YAlO₃(100) (orthorhombic perovskite structure)/Pt(001) interface; ML-r2SCAN+rVV10 (remark: this method failed a lab check); contact angle (CA) 112 degrees
ordered Mg₀.₂₅Zn₀.₇₅Te (space group #121); ML-DFT (r2SCAN); density 5.1 g/cm3
In7Co7RePd3 (space group Pm-3m); ML-DFT (r2SCAN); r.m.s. Fermi speed 3.7 ×10⁵ m/s
CaInAg2B3TeO10 (space group P-3m1); ML-GW (G0W0 from r2SCAN); estimated Eg (direct) 4.0 eV
Tl₄In₃TeI₁₁ (space group #38); ML-r2SCAN shifted to the HSE06 gap with spin–orbit coupling; refractive index at 589 nm 2.6
Y₃Al₅Cu₂Ag₄ (space group #139); ML-DFT (r2SCAN); imaginary part of the dielectric constant due to interband transitions at 2 eV 11
Zn₃Fe₂GeS₈ (space group #7); ML-DFT (r2SCAN); c-axis hole effective mass 3 mₑ
Sc₃CSe₂ (space group #71); ML-DFT (r2SCAN); K/μ 1.4
MnB₁₂H₁₂ (space group #12); ML-hybrid DFT (HSE06); estimated minimum vertical band gap in the presence of SOC 4.8 eV
ThRh₅ (space group #191); ML-DFT (r2SCAN); lowest plasmon energy ħω_pl 9 eV
ZnAlB (space group P-3m1); ML-DFT (r2SCAN); reflectance R(λ_dip) 71 %
Ta₅MnV₂Hg₂S₁₄ (space group #8); ML-r2SCAN+rVV10; magnitude of the spin polarisation of the Fermi-level density of states 1 %
Ti₈MoGe₂ (space group #12); ML-DFT (r2SCAN); volume per atom 16 Å³/atom
ScNi₉Cu₂ (space group #123); ML-DFT (r2SCAN); smallest principal Drude plasma energy ħω_p 3.7 eV
BaAg₄Au₃I₉Br₆ (space group #166); ML-r2SCAN+rVV10 shifted to the HSE06 gap; maximum theoretical PV efficiency for a 0.5-micrometer-thick absorber (direct absorption only) 28 %
LaTmAuAl2 (space group Imm2); ML-DFT (r2SCAN); formation energy with SOC -0.7 eV/atom
MgCrCo₄Se₈ (space group #216); ML-DFT (r2SCAN); universal anisotropy 0.20
LaMgVZn15Ga (space group Cm); ML-DFT (r2SCAN); volume per atom 16 Å³/atom
K₂NaGaSb₂ (space group #72), at 300 kelvin; ML-r2SCAN+rVV10; volumetric heat capacity at constant volume 1.3 MJ/(m³ K)
Ni₂AgSn₆ (space group #99); ML-DFT (r2SCAN); imaginary part of the dielectric constant due to interband transitions at 3 eV 15
ordered TaCrSn₀.₅Ge₀.₅O₆ (space group #2); ML-r2SCAN+U; energy separation to the next conduction band of the same spin 0.2 eV
Sm₂MnZnN (space group #123); ML-DFT (r2SCAN); plasmonic figure of merit −ε′/ε″ at 633 nm 0.0
Na₂BeSiTe₄ (space group #121); ML-r2SCAN+rVV10; hydrostatic pressure coefficient of the energy gap -75 meV/GPa
RbBi(CO₃)₂ (0 0 1) (space group #4); ML-DFT (r2SCAN); energy of occupied surface states above the valence band maximum 0.21 eV
Ga2SnS3 (space group Cmc21); ML-r2SCAN+rVV10 and r2SCAN; largest squared electromechanical coupling factor for thickness-shear vibration 1 %
ScAl₂CON (space group #166); ML-DFT (r2SCAN); frequency of the highest polar LO mode 879 1/cm
YBiO₃ (space group #62), at 300 kelvin; ML-r2SCAN+U; percentage of κ_lat carried by phonon coherences 8
Co₄CuBr₃Cl₆F (space group #129); ML-r2SCAN+U+rVV10 shifted to the HSE06 gap; refractive index at 589 nm 2.1
LaZnBi₂ (space group #139); ML-DFT (r2SCAN); volume per atom 28 Å³/atom
Ti₃SiC₂/diamond(100) stack; ML-r2SCAN with HSE06 band edges (remark: this method failed a lab check); hole injection barrier 1.2 eV
PtNiRhZn (space group P2/m); ML-DFT (r2SCAN); fraction of incident sunlight absorbed by an opaque specimen 30 %
Na₂GdMoO₄(PO₄) (space group #73); ML-DFT (r2SCAN); energy separation between the two lowest conduction bands 0.0 eV